Surrogate-model predictions

ML-predicted r2SCAN gives Al diffusing interstitially in monoclinic zirconium dioxide (singly negative) a migration barrier of 2.17 eV.
estimated r2SCAN gives V_Zn-mediated Sr_Zn diffusion in wurtzite zinc(II) oxide (doubly negative) a migration barrier of 1.47 eV.
ML-predicted r2SCAN gives Mo migration by the interstitial mechanism in GeO2 (P42/mnm) (rutile, charge +2) a migration barrier of 1.47 eV.
surrogate HSE06 predicts that Cl migration by the vacancy mechanism in C (Fd-3m) (diamond-cubic, on C's site, paired with a vacancy of C, charge +1) has a migration barrier of 7.09 eV.
surrogate r2SCAN gives Ga migration by the interstitial mechanism in AlAs (F-43m) (zinc-blende, charge +1) a migration barrier of 1.15 eV.
ML-predicted r2SCAN predicts that Mo migration by the interstitial mechanism in Si2N2O (Cmc21) (orthorhombic, charge 0) has a migration barrier of 0.74 eV.
estimated r2SCAN gives V_O-mediated Cl_O diffusion in garnet Y₃Al₅O₁₂ (singly positive) a migration barrier of 3.44 eV.
ML-estimated r2SCAN predicts that Co diffusing interstitially in bixbyite indium(III) oxide (net charge 0) has a migration barrier of 0.67 eV.
ML-predicted r2SCAN gives Ni migration by the interstitial mechanism in LiTaO3 (R3c) (rhombohedral, charge +1) a migration barrier of 1.17 eV.
ML-predicted r2SCAN gives V_Si-mediated Ti_Si diffusion in diamond-cubic silicon (singly negative) a migration barrier of 1.92 eV.
ML-estimated HSE06 gives Ca diffusing interstitially in zircon-type ZrSiO₄ (doubly positive) a migration barrier of 0.27 eV.
ML-estimated HSE06 gives Co migration by the interstitial mechanism in InGaAs2 (P-4m2) (ordered zinc-blende, charge +3) a migration barrier of 0.79 eV.
surrogate r2SCAN gives He diffusing interstitially in β-gallium(III) oxide (net charge 0) a migration barrier of 0.56 eV.
ML-estimated r2SCAN gives V_Te-mediated O_Te diffusion in zinc-blende ZnTe (doubly positive) a migration barrier of 1.53 eV.
ML-r2SCAN predicts that Cu diffusing interstitially in bixbyite yttria (doubly positive) has a migration barrier of 0.89 eV.
estimated r2SCAN predicts that Cd diffusing interstitially in θ-aluminum oxide (net charge 0) has a migration barrier of 0.6 eV.